Estimated by a model fitted to DFT

{"compound": "cubic MgAu(100) deposited on cubic LaRh2(111)", "method": "surrogate r2SCAN+rVV10", "work of separation [J m⁻²]": 2.42}
{"compound": "orthorhombic Pd3S(110) deposited on monoclinic SrNb2O6(010)", "method": "surrogate r2SCAN+rVV10", "remark": "this method failed a lab check: work of separation", "work of separation [J m⁻²]": 0.94}
{"compound": "antifluorite Na2Te(110) deposited on orthorhombic Sr2SnS4(100)", "method": "surrogate r2SCAN+rVV10", "work of separation [J m⁻²]": 0.41}
{"compound": "Fd-3m LaMg2(111) on I41/amd Sn(110)", "method": "surrogate r2SCAN+rVV10", "work of separation [J m⁻²]": 2.36}
{"compound": "Cmc21 BaZnF4(010) on I-42d MgGeAs2(110)", "method": "surrogate r2SCAN+rVV10", "work of separation [J m⁻²]": 0.67}
{"compound": "cubic NbO(110) deposited on orthorhombic PtGe2(101)", "method": "surrogate r2SCAN+rVV10", "work of separation [J m⁻²]": 1.93}
{"compound": "fcc Co(110) deposited on orthorhombic Zn2SnO4(010) [spinel (110)]", "method": "surrogate r2SCAN+rVV10", "remark": "this method failed a lab check: work of separation", "work of separation [J m⁻²]": 2.66}
{"compound": "cubic Si(100) deposited on orthorhombic LaGaO3(100)", "method": "surrogate r2SCAN+rVV10", "work of separation [J m⁻²]": 2.35}
{"compound": "P63/mmc NiSb(10-11) on Fm-3m Al(110)", "method": "surrogate r2SCAN+rVV10", "work of separation [J m⁻²]": 2.56}
{"compound": "hexagonal YGa2(0001) deposited on hexagonal Ti2GaC(0001)", "method": "surrogate r2SCAN+rVV10", "work of separation [J m⁻²]": 3.97}
{"compound": "hexagonal ZrNi3(0001) deposited on CsCl-type PrHg(111)", "method": "surrogate r2SCAN+rVV10", "work of separation [J m⁻²]": 2.84}
{"compound": "I4/mmm WSi2(101) on R-3m GeSb2Te4(0001)", "method": "surrogate r2SCAN+rVV10", "remark": "this method failed a lab check: work of separation", "work of separation [J m⁻²]": 0.82}
{"compound": "tetragonal MnF2(100) deposited on cubic BaSnO3(110)", "method": "surrogate r2SCAN+rVV10", "work of separation [J m⁻²]": 1.54}
{"compound": "R-3m Sr3V2O8(01-12) on P-62m CaP(10-10)", "method": "surrogate r2SCAN+rVV10", "work of separation [J m⁻²]": 1.37}
{"compound": "rhombohedral RbTmO2(10-14) deposited on ferroelectric orthorhombic ZrO2(110)", "method": "surrogate r2SCAN+rVV10", "work of separation [J m⁻²]": 1.65}
{"compound": "hexagonal Y5Ge3(0001) deposited on cubic C(111)", "method": "surrogate r2SCAN+rVV10", "remark": "this method failed a lab check: work of separation", "work of separation [J m⁻²]": 3.98}
{"compound": "Im-3m Mo(111) on Pm-3m PrB6(111)", "method": "surrogate r2SCAN+rVV10", "work of separation [J m⁻²]": 3.13}
{"compound": "cubic NaF(100) deposited on orthorhombic PbBr2(100)", "method": "surrogate r2SCAN+rVV10", "work of separation [J m⁻²]": 0.15}
{"compound": "W(110)/OsO2(110) (rutile type) interface", "method": "surrogate r2SCAN+rVV10", "remark": "this method has passed no lab check, and failed one on pairs that react", "work of separation [J m⁻²]": 3.98}
{"compound": "hexagonal Tm(10-11) deposited on orthorhombic BaCO3(001)", "method": "surrogate r2SCAN+rVV10", "remark": "this method failed a lab check: work of separation", "work of separation [J m⁻²]": 1.32}
{"compound": "Pnma Ni2Ge(101) on Pm-3m RuAl(100)", "method": "surrogate r2SCAN+rVV10", "work of separation [J m⁻²]": 4.53}
{"compound": "tetragonal SrNb4O6(001) deposited on cubic ScAl3(100)", "method": "surrogate r2SCAN+rVV10", "work of separation [J m⁻²]": 1.83}
{"compound": "F-43m BeTe(111)A on P4/mmm K2PdCl4(100)", "method": "surrogate r2SCAN+rVV10", "work of separation [J m⁻²]": 0.21}
{"compound": "I4/m Ti5Se4(100) on Im-3m Fe(110)", "method": "surrogate r2SCAN+rVV10", "work of separation [J m⁻²]": 2.3}
{"compound": "hexagonal Nb5N6(10-10) deposited on A15 Nb3Te(100)", "method": "surrogate r2SCAN+rVV10", "work of separation [J m⁻²]": 4.25}
{"compound": "Cmce Ga(100) on P-3m1 BaMg2P2(0001)", "method": "surrogate r2SCAN+rVV10", "remark": "this method failed a lab check: work of separation", "work of separation [J m⁻²]": 1.08}
{"compound": "orthorhombic BaH2(001) deposited on tetragonal BPO4(100)", "method": "surrogate r2SCAN+rVV10", "work of separation [J m⁻²]": 0.72}
{"compound": "cubic LaMg(110) deposited on cubic ZnS(110)", "method": "surrogate r2SCAN+rVV10", "remark": "this method failed a lab check: work of separation", "work of separation [J m⁻²]": 1.78}
{"compound": "cubic TiIr3(110) deposited on tetragonal HgCdTe2(112) [zincblende (110)]", "method": "surrogate r2SCAN+rVV10", "remark": "this method failed a lab check: work of separation", "work of separation [J m⁻²]": 2.22}
{"compound": "orthorhombic V3B4(110) deposited on hexagonal VB2(10-12)", "method": "surrogate r2SCAN+rVV10", "work of separation [J m⁻²]": 4.5}
{"compound": "cubic AuZn(100) deposited on tetragonal PaAs2(001)", "method": "surrogate r2SCAN+rVV10", "work of separation [J m⁻²]": 1.59}
{"compound": "body-centered tetragonal In(001) deposited on hexagonal Pt2Ge(10-11)", "method": "surrogate r2SCAN+rVV10", "work of separation [J m⁻²]": 2.58}